Estimates, from a fitted model

For each compound: ML-estimated enthalpy of formation from the elements [eV/at.]; ML-estimated volume per atom [Å³]; ML-estimated melting point [kelvins]
Er5Cd3 intermetallic is -0.32 27 1366
magnesium antimonide MgSb is -0.37 27 999
BeBi intermetallic is 0.14 22 889
KSrLaSi2O7 is -3.32 14.8 1740
B4Co3 is -0.26 7.8 1704
orthorhombic titanium tungsten selenide TiWSe4 [Cmmm, #65] is -0.83 21 1415
BrH4O4Ta is -1.60 12.2 663
Hg3Sb2F12 [P21/c] is -1.93 15.4 582
LaZn2O2(AsO4) is -2.30 12.8 1592
Ho2Se3 is -2.10 27 1940
AlCu2 is -0.21 12.7 1187
Zr5Al3 is -0.47 20 1894
cobalt carbide Co4C3 is 0.14 8.7 1369
CuInZn is -0.07 16.7 787
zirconium oxide Zr5O3 is -2.27 14.8 2399
cesium gold fluoride CsAuF4 is -1.88 20 638